Output of a DFT surrogate for real and hypothetical materials (not first-principles results):

Within ML-r2SCAN+rVV10, BiSe2 [C2/m] is found to have a mean lattice thermal conductivity with one isotope of each element at 300 K by the Boltzmann equation in r2SCAN of 1.47 W/(m K). Within ML-r²SCAN, CaGeN2 [Pbca] (temperature: 300 K) is found to have an isotopically pure lattice thermal conductivity of 2.64 W/(m K). Sb2FeMnO6 [P21/c] (temperature: 300 K) was studied in ML-r2SCAN+U, where its isotopically pure lattice thermal conductivity equals 2.14 W/(m K). ZnAu2F8 [I422] (temperature: 300 K) was studied in ML-r²SCAN, where its isotopically pure lattice thermal conductivity equals 1.59 W/(m K).